Estimates for ideal, clean interfaces

Q: What does ML-r2SCAN+rVV10 give for W(110) (Pm-3n)/Sr2SnS4(010) (Ama2) (remark: this method failed a lab check: work of separation)?
A: The work per unit area to separate the interface into two free surfaces is 2.08 J/m2.